Machine-learning estimates, not calculations

Formula	Symmetry	Case	Method	Result
m-HfO2	-	Lu substituting for Hf with the Cr interstitial as its nearest neighbour	ML-predicted HSE06	association energy for Lu_Hf(-1) + Cr_i(-1) → Lu_Hf–Cr_i(-2) -0.05 eV
rhombohedral LaAlO3	-	As_Al-C_Al complex	ML-HSE06	binding energy for all-neutral constituents 0.69 eV
3C-SiC	F-43m	single P atom replacing Si directly beside interstitial K	ML-estimated HSE06	binding energy (positive if they attract) (between neutral defects) -0.51 eV
InGaZnO4	P2/m	Mg substituting for Ga beside Ga in place of one Zn atom, an ordered alloy	surrogate HSE06	binding energy when E_F lies at mid-gap 0.42 eV
zinc-blende SiGe	-	complex of the silicon vacancy and an extra, interstitial manganese atom, an ordered alloy	ML-predicted HSE06	energy released by the reaction v_Si(0) + Mn_i(+1) → v_Si–Mn_i(+1) 1.92 eV
MgO	Fm-3m	Re-on-Mg substitution as a nearest neighbour of substitutional N on the O site	ML-estimated HSE06	binding energy (Fermi level at mid-gap) 2.14 eV
zinc-blende AlAs	-	Sc on Al's site next to interstitial Li	ML-predicted HSE06	E_B (neutral) 0.13 eV
bixbyite In2O3	Ia-3	Te_O-Zr_In complex	estimated HSE06	binding energy of the complex formed via Te_O(+6) + Zr_In(+1) → Te_O–Zr_In(+7) -1.53 eV